Approximate values from a learned model for known or invented materials:

## As4Bi10Pb6Po10S9Se6 (P-3m1, No. 164)
ML-r2SCAN meta-GGA results
bulk modulus B0: 30.0 GPa

## As2Rb2Zr (Ibam, No. 72)
ML-r2SCAN meta-GGA results
bulk modulus B0: 20.2 GPa

## Ca4Al8Rh3O20 (Cm)
ML-r2SCAN meta-GGA results
bulk modulus B0: 150 GPa

## Au2MnNb3Sc2Te8 (P21/m, No. 11)
ML-r2SCAN+rVV10 results
bulk modulus B0: 61 GPa

## Co9Cu4La4Sn3 (P4/mbm, No. 127)
ML-r2SCAN+rVV10 results
bulk modulus B0: 97 GPa

## Ba3In4Ni4 (I-43m, No. 217)
ML-r2SCAN meta-GGA results
bulk modulus B0: 57 GPa

## TiWZrGa6 (R-3m)
ML-r2SCAN+rVV10 results
bulk modulus B0: 138 GPa

## Bi2CaInIr2 (P-4m2, No. 115)
ML-r2SCAN+rVV10 results
bulk modulus B0: 99 GPa

## Ba3Be2Ca2O8Ra (P21/c, No. 14)
ML-r2SCAN+rVV10 results
bulk modulus B0: 89 GPa

## Ba6Ga3N8Sc (Pm-3m, No. 221)
ML-r2SCAN meta-GGA results
bulk modulus B0: 78 GPa

## Cu2GaNi9 (P4/mmm, No. 123)
ML-DFT (PBEsol) results
bulk modulus B0: 214 GPa

## CaTa16In8As7 (C222)
ML-r2SCAN meta-GGA results
bulk modulus B0: 137 GPa

## Cu6LaP2 (P4/mmm, No. 123)
ML-r2SCAN meta-GGA results
bulk modulus B0: 114 GPa

## InMnScSe3 (P21/m, No. 11)
ML-r2SCAN+rVV10 results
bulk modulus B0: 30.5 GPa

## Dy2S5Ti (Pnma, No. 62)
ML-r2SCAN+rVV10 results
bulk modulus B0: 93 GPa

## GaIrRhZn (F-43m, No. 216)
ML-r2SCAN meta-GGA results
bulk modulus B0: 227 GPa

## Co4Na5Te (I4/m, No. 87)
ML-r2SCAN+rVV10 results
bulk modulus B0: 31.6 GPa

## AlScZn (P63/mmc, No. 194)
ML-r2SCAN meta-GGA results
bulk modulus B0: 87 GPa

## MgO5Sn2 (Cmcm, No. 63)
ML-r2SCAN meta-GGA results
bulk modulus B0: 155 GPa

## B4Co11Tb3 (P6/mmm, No. 191)
ML-r2SCAN meta-GGA results
bulk modulus B0: 174 GPa

## Ge2K3MgZr2 (P3m1, No. 156)
ML-r2SCAN meta-GGA results
bulk modulus B0: 17.4 GPa

## Al3La2FeC (Fd-3m)
ML-r2SCAN meta-GGA results
bulk modulus B0: 81 GPa

## AlCo2Pr2 (Immm, No. 71)
ML-r2SCAN meta-GGA results
bulk modulus B0: 69 GPa

## C9La5Na6S6 (Fmmm, No. 69)
ML-r2SCAN meta-GGA results
bulk modulus B0: 59 GPa

## MgScCoIn (F-43m)
ML-r2SCAN meta-GGA results
bulk modulus B0: 77 GPa

## AuNaO14S4 (P21/c, No. 14)
ML-r2SCAN meta-GGA results
bulk modulus B0: 16.8 GPa

## In6NiRh5 (P2/m, No. 10)
ML-DFT (PBEsol) results
bulk modulus B0: 170 GPa

## F6TlZn (P-1, No. 2)
ML-r2SCAN+U results
bulk modulus B0: 29.5 GPa

## Al3Ga4La2Mg (P-4m2, No. 115)
ML-r2SCAN meta-GGA results
bulk modulus B0: 70 GPa

## CuGa2LiTe4 (I-4, No. 82)
ML-r2SCAN meta-GGA results
bulk modulus B0: 42.2 GPa

## LaP2Se6Tl (P21/c, No. 14)
ML-r2SCAN+rVV10 results
bulk modulus B0: 27.9 GPa

## Cs3Ge6Mg4Sr3Zn2 (I-4, No. 82)
ML-r2SCAN+rVV10 results
bulk modulus B0: 30.9 GPa